Estimated by a model fitted to DFT

Formula; Functional; Remark; Work of separation [J/m²]
Ca (111) coating on corundum-structured In2O3 (0001); ML-r²SCAN+rVV10; this method failed a lab check: a work of adhesion's change between two substrates; 3.03
CuSe2 (010)/Ti3Al (0001); ML-r²SCAN+rVV10; -; 3.21
Si (100)/KTaO3 (100); ML-r²SCAN+rVV10; -; 1.55
Li2AgSb (100)/Ag3PS4 (100); ML-r²SCAN+rVV10; -; 1.1
Cd (10-10)/Ni3Si (110); ML-r²SCAN+rVV10; -; 3.14
I4/mmm In(001) on C2/m Ga2O3(100); ML-r²SCAN+rVV10; this method failed a lab check: work of separation; 0.46
ScNbO4 (110)/SiC (110) (F-43m); ML-r²SCAN+rVV10; -; 2.18
I41/amd Sn(100) on P-6m2 NbN(10-11); ML-r²SCAN+rVV10; -; 2.74